{"compound": "Ga1 Li3 Sb2", "space_group": "Cmce", "system": "N interstitial defect (N_i)", "method": "an ML model of the study of a defect (r2SCAN+rVV10, against HSE06's band edges)", "remark": "further charges may be stable", "defect's formation energy in mid-gap, under the growth that favours it [eV]": 2.6}
{"compound": "1:2 ordered perovskite barium magnesium niobium oxide", "system": "substitutional Li impurity at the Mg site (Li_Mg), in the growth that favours it most", "method": "ML-r2SCAN with HSE06 band edges", "remark": "further charges may be stable", "formation energy with Fermi level in mid gap [eV]": -0.2}
{"compound": "HgCdTeSe", "space_group": "R3m", "system": "Cd vacancy, in the growth that favours it most", "method": "ML-r2SCAN+rVV10 with HSE06 band edges", "remark": "further charges may be stable", "formation energy with Fermi level in mid gap [eV]": 1.1}
{"compound": "O7 Tl2 U2", "space_group": "Imma", "system": "substitutional F impurity at the O site (F_O)", "method": "an ML model of the study of a defect (r2SCAN, against HSE06's band edges)", "remark": "further charges may be stable", "defect's formation energy in mid-gap, under the growth that favours it [eV]": 0.0}